bilayer CdCl2 by ML-r2SCAN+rVV10 (remark: this method failed a lab check) -> work of separation 0.181 J/m²
BL LuHBr by ML-r2SCAN+rVV10 (remark: this method failed a lab check) -> work of separation 0.233 J/m²
BL Ta3IrSe8 by ML-r2SCAN+rVV10 (remark: this method failed a lab check) -> work of separation 0.342 J/m²
bilayer NbFeTe4 by ML-r2SCAN+rVV10 (remark: this method failed a lab check) -> work of separation 0.365 J/m²
BL CaAsS3 by ML-r2SCAN+rVV10 (remark: this method failed a lab check) -> work of separation 0.226 J/m²
BL Mg2CdO2Br2 by ML-r2SCAN+rVV10 (remark: this method failed a lab check) -> work of separation 0.264 J/m²
BL MnBi2Se4 by ML-r2SCAN+rVV10 (remark: this method failed a lab check) -> work of separation 0.296 J/m²
bilayer CsSr5Cl11 by ML-r2SCAN+rVV10 (remark: this method failed a lab check) -> work of separation 0.267 J/m²
BL HfTiS6 by ML-r2SCAN+rVV10 (remark: this method failed a lab check) -> work of separation 0.331 J/m²
BL Nb2NS2 by ML-r2SCAN+rVV10 (remark: this method failed a lab check) -> work of separation 0.369 J/m²
bilayer ZrAgP by ML-r2SCAN+rVV10 (remark: this method failed a lab check) -> work of separation 0.422 J/m²
BL Au2S3O10 by ML-r2SCAN+rVV10 (remark: this method failed a lab check) -> work of separation 0.254 J/m²
BL BiSbSe4 by ML-r2SCAN+rVV10 (remark: this method failed a lab check) -> work of separation 0.286 J/m²
bilayer TaTe2Cl2 by ML-r2SCAN+rVV10 (remark: this method failed a lab check) -> work of separation 0.250 J/m²
BL TaNi2Te2 by ML-r2SCAN+rVV10 (remark: this method failed a lab check) -> work of separation 0.371 J/m²
bilayer HfS2 (space group 160) by ML-r2SCAN+rVV10 (remark: this method failed a lab check) -> work of separation 0.273 J/m²
BL CrSiTe3 by ML-r2SCAN+rVV10 (remark: this method failed a lab check) -> work of separation 0.274 J/m²
bilayer YGaBr by ML-r2SCAN+rVV10 (remark: this method failed a lab check) -> work of separation 0.238 J/m²
BL SiP2S6 by ML-r2SCAN+rVV10 (remark: this method failed a lab check) -> work of separation 0.259 J/m²
BL Ta2AgS4 by ML-r2SCAN+rVV10 (remark: this method failed a lab check) -> work of separation 0.404 J/m²
BL NbZr2S2 by ML-r2SCAN+rVV10 (remark: this method failed a lab check) -> work of separation 0.446 J/m²
BL V2AgS4 by ML-r2SCAN+rVV10 (remark: this method failed a lab check) -> work of separation 0.438 J/m²
BL Ga2Te5 by ML-r2SCAN+rVV10 (remark: this method failed a lab check) -> work of separation 0.280 J/m²
bilayer BiAsS4 by ML-r2SCAN+rVV10 (remark: this method failed a lab check) -> work of separation 0.248 J/m²